La in the Pt matrix (T = 650 K); ML-DFT (r2SCAN); free energy of segregation to grain boundaries: -1.39 eV
P63/mmc Er(0001) on R-3m TlYTe2(0001); ML-r²SCAN+rVV10 with HSE06 band edges (remark: this method failed a lab check; 4f levels left out); electron barrier: 0.33 eV
single-layer MoSi2N4 in contact with Al(100); ML-r²SCAN+rVV10; unrelaxed work of separation: 0.30 J/m²
amorphous Zn49In37Sn14 oxide; ML-r²SCAN+rVV10 (remark: a learned potential made the glass); density: 6.35 g/cm³